Crystal  Space group  System  Functional  Remark  Result
MoRuGe  Ima2  neutral Mo vacancy, Mo-rich  ML-r2SCAN  -  formation energy 1.21 eV
Rb9Nb3Te4Se6S2  P422  -  ML-r2SCAN and r2SCAN+rVV10  -  static dielectric constant 6.7
P4/mmm MnAl (201)/P-3m1 TiTe2 (0001) stack  -  -  ML-r2SCAN+rVV10  this method failed a lab check  work of separation 1.10 J/m²
La9Y2Bi3As6O36  Cmcm  -  ML-HSE06  -  predicted band gap 4.31 eV
junction between Al0.6875Ga0.3125As0.75P0.25 and In0.0625Al0.9375As0.1875P0.8125, strained to GaP0.9375Sb0.0625 (001)  -  -  ML-HSE06+SOC  this method failed a lab check  hole barrier from the first layer into the second 0.52 eV
α-FeSi2/c-BN (001) interface  -  -  ML-r2SCAN with HSE06 band edges  this method failed a lab check  electron barrier 3.01 eV
1L MoS2/PdTe2  -  -  ML-r2SCAN+rVV10  -  unrelaxed work of separation 0.28 J/m²
Pb7GeF16  C2  -  ML-r2SCAN  -  formation energy -2.50 eV per atom
Ba3B7Fe7Ti3O30  P1  -  ML-r2SCAN+U  -  hole mass 6.6 m_e
SnCa3Ge4B24  P1  (1-11) face  ML-r2SCAN  -  ionization energy 4.39 eV
Fe2Ga4SrSb2S14  P-1  -  ML-r2SCAN+rVV10  -  mean lattice thermal conductivity with one isotope of each element at 300 K by the Boltzmann equation in r2SCAN 1.00 W/(m K)
RbCuHfTe3  Cmcm  -  ML-r2SCAN+rVV10  -  bulk modulus 31.6 GPa
CuKCs4O3  C2  -  ML-r2SCAN  -  bulk modulus 16.9 GPa
perovskite cadmium metastannate  -  (100) face  ML-r2SCAN  -  ionization energy 6.73 eV
RaAgGe2O6  C2/c  -  ML-r2SCAN and HSE06  -  static dielectric constant 10.3
RbCa4Ge2ON5  P-1  (111) surface  ML-r2SCAN  -  ionization energy 2.77 eV